ML-r²SCAN gives the a-SiO2/a-HfO2 interface with Ho–Y oxide interlayer (cation ratio 50:50) (remark: a learned potential made the glass; this method failed a lab check; the HfO2 is largely crystalline) a threshold shift of -0.37 V.
ML-r²SCAN predicts that amorphous SiO2/HfO2 with an oxide layer of 50% La and 50% Zr (remark: a learned potential made the glass; this method failed a lab check; the HfO2 is largely crystalline) has a threshold shift of -0.40 V.
ML-r²SCAN gives amorphous SiO2/HfO2 with an oxide layer of Pa, at 3.6×10¹⁴ cations/cm² (remark: a learned potential made the glass; this method failed a lab check; the HfO2 is largely crystalline) a threshold shift of -0.21 V.
ML-r²SCAN predicts that the a-SiO2/a-HfO2 interface with In–P oxide interlayer (cation ratio 50:50) (remark: a learned potential made the glass; this method failed a lab check; the HfO2 is largely crystalline) has a threshold shift of -0.26 V.
ML-r²SCAN gives amorphous SiO2/HfO2 with a dipole layer of Ta oxide (remark: a learned potential made the glass; this method failed a lab check; the HfO2 is largely crystalline) a threshold shift of -0.22 V.
ML-r²SCAN predicts that the a-SiO2/a-HfO2 interface with Ac–B oxide interlayer (cation ratio 75:25) (remark: a learned potential made the glass; this method failed a lab check; the HfO2 is largely crystalline) has a threshold shift of -0.54 V.
ML-r²SCAN predicts that the a-SiO2/a-HfO2 interface with C–Ti oxide interlayer (cation ratio 75:25) (remark: a learned potential made the glass; this method failed a lab check; the HfO2 is largely crystalline) has a threshold shift of -0.41 V.
ML-r²SCAN gives the a-SiO2/a-HfO2 interface with Sn–Zr oxide interlayer (cation ratio 50:50) (remark: a learned potential made the glass; this method failed a lab check; the HfO2 is largely crystalline) a threshold shift of -0.10 V.
ML-r²SCAN gives an amorphous SiO2/HfO2 gate stack with 10.9×10¹⁴ cations/cm² in its 50% Sn–50% Zr oxide dipole layer (remark: a learned potential made the glass; this method failed a lab check; the HfO2 is largely crystalline) a threshold shift of -0.10 V.
ML-r²SCAN gives the a-SiO2/a-HfO2 interface with Ge–Pa oxide interlayer (cation ratio 75:25) (remark: a learned potential made the glass; this method failed a lab check; the HfO2 is largely crystalline) a threshold shift of -0.13 V.
ML-r²SCAN predicts that the a-SiO2/a-HfO2 interface with Lu–W oxide interlayer (cation ratio 75:25) (remark: a learned potential made the glass; this method failed a lab check; the HfO2 is largely crystalline) has a threshold shift of -0.12 V.
ML-r²SCAN predicts that the a-SiO2/a-HfO2 interface with Al–P oxide interlayer (cation ratio 50:50) (remark: a learned potential made the glass; this method failed a lab check; the HfO2 is largely crystalline) has a threshold shift of -0.10 V.
ML-r²SCAN gives an amorphous SiO2/HfO2 gate stack with 3.6×10¹⁴ cations/cm² in its 50% Ca–50% Zr oxide dipole layer (remark: a learned potential made the glass; this method failed a lab check; the HfO2 is largely crystalline) a threshold shift of -0.49 V.
ML-r²SCAN gives the a-SiO2/a-HfO2 interface with Gd–Ga oxide interlayer (cation ratio 50:50) (remark: a learned potential made the glass; this method failed a lab check; the HfO2 is largely crystalline) a threshold shift of -0.21 V.
ML-r²SCAN gives amorphous SiO2/HfO2 with an oxide layer of Te, at 10.9×10¹⁴ cations/cm² (remark: a learned potential made the glass; this method failed a lab check; the HfO2 is largely crystalline) a threshold shift of -0.91 V.
ML-r²SCAN predicts that amorphous SiO2/HfO2 with an oxide layer of 75% Sn and 25% Be (remark: a learned potential made the glass; this method failed a lab check; the HfO2 is largely crystalline) has a threshold shift of 0.00 V.
ML-r²SCAN predicts that the a-SiO2/a-HfO2 interface with Ga–Nb oxide interlayer (cation ratio 50:50) (remark: a learned potential made the glass; this method failed a lab check; the HfO2 is largely crystalline) has a threshold shift of 0.00 V.
ML-r²SCAN gives the a-SiO2/a-HfO2 interface with Sc–Mg oxide interlayer (cation ratio 75:25) (remark: a learned potential made the glass; this method failed a lab check; the HfO2 is largely crystalline) a threshold shift of -0.19 V.
ML-r²SCAN predicts that amorphous SiO2/HfO2 with an oxide layer of 75% Ga and 25% Y (remark: a learned potential made the glass; this method failed a lab check; the HfO2 is largely crystalline) has a threshold shift of -0.03 V.
ML-r²SCAN gives amorphous SiO2/HfO2 with an oxide layer of 75% Ac and 25% Tc (remark: a learned potential made the glass; this method failed a lab check; the HfO2 is largely crystalline) a threshold shift of -0.55 V.
ML-r²SCAN predicts that the a-SiO2/a-HfO2 interface with In–Th oxide interlayer (cation ratio 75:25) (remark: a learned potential made the glass; this method failed a lab check; the HfO2 is largely crystalline) has a threshold shift of -0.16 V.
ML-r²SCAN gives the a-SiO2/a-HfO2 interface with Be–Lu oxide interlayer (cation ratio 75:25) (remark: a learned potential made the glass; this method failed a lab check; the HfO2 is largely crystalline) a threshold shift of -0.03 V.
ML-r²SCAN gives the a-SiO2/a-HfO2 interface with Yb–Li oxide interlayer (cation ratio 75:25) (remark: a learned potential made the glass; this method failed a lab check; the HfO2 is largely crystalline) a threshold shift of -0.50 V.
ML-r²SCAN gives amorphous SiO2/HfO2 with an oxide layer of 50% Pm and 50% Ti (remark: a learned potential made the glass; this method failed a lab check; the HfO2 is largely crystalline) a threshold shift of -0.28 V.